Within ML-r2SCAN+rVV10 with HSE06 band edges, a film of BaZrO3 (110) on Y3TaO7 (010) is found to have a valence band offset Ev(film) − Ev(substrate) of -0.65 eV. Within ML-r2SCAN+rVV10 with HSE06 band edges, a film of ZrSe3 (001) on CaGeN2 (110), lattice match 2 is found to have a valence band offset Ev(film) − Ev(substrate) of -0.15 eV.